Estimates from a network trained on simulations for real and hypothetical materials (not simulated directly)

| Crystal | Symmetry | Functional | Interband ε2 (5 eV) |
|---|---|---|---|
| BaTiCu2Ge2 | P-3m1 | ML-r2SCAN | 8.6 |
| Zr5TaSb3 | Immm | ML-r2SCAN | 11.1 |
| Pd5CeSn | P4/mmm | ML-r2SCAN | 7.99 |
| SrRh2GaSi | P4/nmm | ML-r2SCAN | 4.50 |
| NbRuNiB2 | I-4m2 | ML-r2SCAN | 11.2 |
| Zr4NiAg | P4/mcc | ML-r2SCAN | 7.26 |
| Ba3In3Ga8 | Immm | ML-r2SCAN | 4.40 |
| PtBi3Te | P21/m | ML-r²SCAN+rVV10 | 6.16 |
| Cu2Co5 | C2/c | ML-r2SCAN | 5.10 |
| YCa14Mg | P4/mmm | ML-r2SCAN | 2.38 |
| La4CoAg | C2/c | ML-r2SCAN | 4.82 |
| Co3IrSi8 | C2/m | ML-r²SCAN+rVV10 | 13.3 |
| BaYCd4 | Cm | ML-r2SCAN | 4.46 |
| Cu2BiSbO4 | R-3m | ML-r2SCAN | 4.71 |
| La8Bi3Te4S | R-3m | ML-r²SCAN+rVV10 | 8.9 |
| Ca2Au3Ga2 | Cmcm | ML-r2SCAN | 5.22 |
| Sc2InSe | R3m | ML-r2SCAN | 7.93 |
| Ba2Ca13Th9Zn3P12 | Pm | ML-r2SCAN | 6.37 |
| YInB2IrPdRh | P-6m2 | ML-r2SCAN | 8.5 |
| TiNbRh4Zn2 | P4/mmm | ML-r2SCAN | 10.0 |
| LaCuAsO | P4/nmm | ML-r2SCAN | 6.09 |
| VFeSi3IrPt | P4/nmm | ML-r2SCAN | 10.5 |
| Bi3Te3Se8 | Pmc2_1 | ML-r2SCAN | 5.23 |
| Y2Ga3Pb | Pmm2 | ML-r2SCAN | 8.8 |